Machine-learning estimates, not calculations

zinc-blende AlAs (F-43m), Ga on Al's site next to Si on Al's site by ML-estimated HSE06 => pairing energy for Ga$_\text{Al}^{0}$ + Si$_\text{Al}^{1+}$ -> (Ga$_\text{Al}$-Si$_\text{Al}$)$^{1+}$ (positive = bound) 0.03 eV